The following values are all machine-learning estimates of the named functional's results, rather than calculations or measurements. Some random noise has been added.

If ML-HSE is used for interstitial B next to interstitial Mo in wurtzite AlN (P63mc), the resulting binding energy of the complex (positive means attraction) for neutral pair from neutral constituents is 1.8 eV.
The ML-HSE data give the binding energy of the complex (neutral pair from neutral constituents, positive means attraction) for a $\mathrm{Cu_{Al}}$-$\mathrm{Cr_{i}}$ pair in alpha-Al$_2$O$_3$ as about 6.9 eV.
At the ML-HSE level, the E_bind (> 0 is attractive) for neutral defects for a Te–Cl defect pair (Te_O–Cl_i) in wurtzite BeO is 0.1 eV.
The ML-HSE value of the Eb (isolated defects minus complex) for neutral pair from neutral constituents for a defect pair of a Ti interstitial defect and a substitutional Mn impurity at the Mg site (Ti(i)–Mn(Mg)) in magnesium oxide is 5.36 eV.
With the ML-HSE functional, the binding energy (cost of moving the two defects far apart, all species neutral) for C occupying one Mo site with substitutional Ta on the Mo site as its nearest neighbour in monolayer MoS₂ works out to 0.5 eV.
In the case of a hafnium-for-scandium substitution next to a niobium-for-scandium substitution (HfSc–NbSc) in cubic Sc$_{2}$O$_{3}$, the binding energy (positive if they attract) (between neutral defects) from ML-HSE is 0.1 eV.
This section concerns the hydrogen–arsenic complex (H_O–As_O) in cuprite (Cu2O), whose complex binding energy (energy cost of separating the pair) for neutral pair from neutral constituents in ML-HSE is 0.33 eV.
If you need the binding energy of the complex for neutral pair from neutral constituents (energy released on pairing) for a vacancy–niobium defect pair (V_Ga–Nb_Zn) in monoclinic InGaZnO₄ (IGZO) (P2/m, an ordered alloy), ML-HSE gives 5.8 eV.
Turning to interstitial S neighboring C at the Al position in B3 AlAs, the ML-HSE association energy (positive if bound) for neutral defects amounts to 2.0 eV.
Note on one N atom adsorbed on the sheet next to an extra Al atom on the monolayer in monolayer MoSe₂: binding energy (neutral pair relative to its separate neutral parts, positive if bound) with ML-HSE is 1.6 eV.
Modelling the N–F complex (N(O)–F(i)) in anatase (titanium(IV) oxide) with ML-HSE, one finds that the association energy for neutral defects (isolated defects minus complex) is about 0.63 eV.
Property: binding energy Eb (neutral defects, isolated defects minus complex); system: the (Sn_N + Fe_Si) complex in disilicon dinitride oxide (Si₂N₂O) (Cmc2₁); ML-HSE value: about 4.6 eV.
